| Crystal | Symmetry | System | Theory | Remark | Result |
|---|---|---|---|---|---|
| TaNiAu2 | #99 | - | ML-r2SCAN | - | shear modulus of elasticity 48.9 GPa |
| Na3US4 | Cmmm | - | ML-r2SCAN | without LO-TO splitting | highest-frequency Γ mode without LO–TO splitting 330 cm-1 |
| SrGa3BiSe7 | P-1 | - | ML-r²SCAN+rVV10 | without LO-TO splitting | highest-frequency Γ mode without LO–TO splitting 281 cm-1 |
| Mg4TeSe2S | I-42m | at 300 K | ML-r2SCAN | - | phonon thermal conductivity of the isotopically pure crystal 11.7 W m⁻¹ K⁻¹ |
| Al | #194 | dilute limit of Mn doping | ML-r2SCAN | - | solution energy relative to the elemental solute -0.52 eV |
| MgS1−xTex (x = 0.25)–AlAs1−xSbx (x = 0.0625) heterointerface grown on GaAs(001) | - | - | ML-HSE06+SOC | this method failed a lab check | VBM of MgS0.75Te0.25 relative to AlAs0.9375Sb0.0625 -0.94 eV |
| Sm2W4Se15 | #14 | - | ML-HSE06, on the structure from r²SCAN | - | high-frequency dielectric constant 8.1 |
| Sr2Ir3AgSn4 | #166 | - | ML-r2SCAN | - | shear modulus of elasticity 24.0 GPa |
| non-crystalline B31.6Y4.8In3.6O60 | - | - | ML-r2SCAN | a learned potential made the glass | ε(0) 6.60 |
| non-crystalline Si22.1B12.3Li1.8O63.7 | - | - | ML-r2SCAN | a learned potential made the glass | ε(0) 3.87 |
| Ge | #141 | dilute limit of Nb doping | ML-r2SCAN | - | solution energy relative to the elemental solute 1.06 eV |
| β-Al0.25In0.25Ga1.5O3–β-Al1.5In0.25Ga0.25O3 heterointerface grown on β-Al1.5In0.25Ga0.25O3(−201) | - | - | an ML model of a dielectric-dependent hybrid+SOC | this method failed a lab check | VBM of β-Al0.25In0.25Ga1.5O3 relative to β-Al1.5In0.25Ga0.25O3 0.33 eV |
| Li2Mn3SbO8 | #2 | - | ML-r²SCAN+U | - | effective mass of electrons 2.72 m0 |
| Na2Sr | #194 | - | ML-r2SCAN | - | plasma frequency 3.68 eV |
| AlBiO3 | #161 | (11-20) surface | an ML model of the study of adsorption in HSE06 (starting from r²SCAN's structures) | - | ΔE_F* (HSE06) 0.51 eV |
| K2Sr8Se9 | #111 | - | ML-vdW-DF-cx | - | estimated Eg 2.02 eV |
| AuZn on Si(111), with segregated Pt | - | - | ML-r2SCAN | - | interface energy 0.07 J m⁻² |
| RaFe2S4 | #87 | (001) surface, from the bulk band edges | ML-HSE06 | - | ionization energy 6.04 eV |
| CaNiGa6 | P3m1 | - | ML-r2SCAN | - | enthalpy of formation -0.35 eV/atom |
| Fm-3m MgS(100)/I4_1/amd ZrSiO4(100) heterostructure | - | - | ML-r²SCAN+rVV10 with HSE06 band edges | - | VBM of MgS relative to ZrSiO4 2.76 eV |
| Zr10PI8N7O4 | #164 | - | ML-r²SCAN+rVV10 | - | compression modulus 49.1 GPa |
| non-crystalline W16Si9.2Zr2.8O72 | - | - | ML-r²SCAN with HSE06's shift | a learned potential made the glass; this method failed a lab check | estimated E_Tauc 4.24 eV |
| non-crystalline indium-silver-arsenic-selenium (6 at.% In, 5 at.% Ag, 49 at.% As and 40 at.% Se) | - | - | ML-r²SCAN+rVV10 | a learned potential made the glass | density (d) 5.01 g/cm^3 |
| SiRu2O5 | #49 | - | ML-r2SCAN | - | estimated Eg 0.00 eV |